Machine-learning estimates, not calculations

{"compound": "monoclinic hafnium(IV) oxide", "system": "W-for-Hf substitution next to a W-for-Hf substitution", "method": "estimated HSE06", "remark": "shallow levels aren't counted", "(0/1−) level's depth below the conduction band minimum [eV]": 0.9}
{"compound": "GaN (gallium mononitride)", "system": "C at an interstitial site next to a Te-for-N substitution", "method": "surrogate HSE06", "remark": "shallow levels aren't counted", "(2+/1+) level's depth below the conduction band minimum [eV]": 1.93}
{"compound": "diamond (carbon)", "system": "substitutional Zn atom next to a substitutional Sn atom", "method": "ML-predicted HSE06", "remark": "shallow levels aren't counted", "(1−/2−) level's depth below the conduction band minimum [eV]": 0.45}
{"compound": "zinc blende Si0.5Ge0.5", "space_group": "No. 216", "system": "Zn-for-Si substitution next to a Sn-for-Ge substitution, an ordered alloy", "method": "ML-estimated HSE06", "remark": "shallow levels aren't counted", "(0/1−) level's depth below the conduction band minimum [eV]": 0.93}
{"compound": "CuAu-I ordered InGaAs2", "space_group": "P-4m2", "system": "O on As's site next to a vacancy of In, an ordered alloy", "method": "ML-HSE06", "remark": "shallow levels aren't counted", "(0/1−) level's depth below the conduction band minimum [eV]": 0.43}
{"compound": "4H-carborundum", "system": "In-for-Si substitution next to a Be-for-Si substitution", "method": "estimated HSE06", "remark": "shallow levels aren't counted", "(0/1−) level's depth below the conduction band minimum [eV]": 2.75}
{"compound": "alpha-aluminum(III) oxide", "space_group": "No. 167", "system": "S-for-O substitution next to a Fe-for-Al substitution", "method": "ML-HSE06", "remark": "shallow levels aren't counted", "(3+/2+) level's depth below the conduction band minimum [eV]": 7.29}
{"compound": "wurtzite ZnO", "space_group": "P63mc", "system": "P on O's site next to a vacancy of Zn", "method": "ML-estimated HSE06", "remark": "shallow levels aren't counted", "(2+/1+) level's depth below the conduction band minimum [eV]": 1.37}
{"compound": "wurtzite beryllium monoxide", "space_group": "No. 186", "system": "vanadium at an interstitial site next to a F-for-O substitution", "method": "estimated HSE06", "remark": "shallow levels aren't counted", "(2+/1+) level's depth below the conduction band minimum [eV]": 3.9}
{"compound": "Si (elemental silicon)", "system": "O at an interstitial site next to a substitutional Ag atom", "method": "ML-estimated HSE06", "remark": "shallow levels aren't counted", "(1+/0) level's depth below the conduction band minimum [eV]": 0.84}
{"compound": "α-quartz germanium(IV) oxide", "space_group": "No. 152", "system": "Mg-for-Ge substitution next to an In-for-Ge substitution", "method": "ML-HSE06", "remark": "shallow levels aren't counted", "(2−/3−) level's depth below the conduction band minimum [eV]": 1.25}
{"compound": "rhombohedral perovskite lanthanum aluminium oxide", "system": "Si-for-La substitution next to a Mn-for-Al substitution", "method": "surrogate HSE06", "remark": "shallow levels aren't counted", "(1+/0) level's depth below the conduction band minimum [eV]": 2.79}